Rough figures, taken from calculations and perturbed at random

Within approximate HSE, C_O-Ta_Hf in o-hafnium oxide (Pca2_1, No. 29) (remark: the host may rearrange around C_O–Ta_Hf(+5)) is found to have a (5+/3+) level relative to the valence band maximum of 2.46 eV. Within approximate HSE, Mg on Ga's site next to a vacancy of Ga in beta-Ga2O3 (C2/m) (remark: Mg_Ga–v_Ga(-3) may not be converged; Mg_Ga–v_Ga(-4) may not be converged; Mg_Ga–v_Ga can rearrange into a lower defect) is found to have a (3−/4−) level relative to the valence band maximum of 2.27 eV. S_C-Ti_Si in 4H-silicon carbide was studied in approximate HSE, where its (2+/+) level relative to the valence band maximum equals 1.97 eV. Within approximate HSE, Hf on Al's site next to Si on Al's site in theta-Al2O3 (C2/m) is found to have a binding energy of the complex (neutral pair from neutral constituents, positive means attraction) of 2.07 eV. Hf_Si-O_i in alpha-quartz silica was studied in approximate HSE, where its binding energy of the complex (neutral pair from neutral constituents, positive means attraction) equals 0.7 eV. Al_Zr-Hf_Zr in monoclinic zirconia (P2_1/c, No. 14) was studied in approximate HSE, where its acceptor ionization energy (0/−) equals 1.15 eV. Te on Si's site next to a vacancy of Si in diamond cubic Si (Fd-3m) was studied in approximate HSE, where its binding energy of the complex (Te_Si (q = +2) + V_Si (q = -1) → (Te_Si–V_Si) (q = +1), positive means attraction) equals 2.57 eV.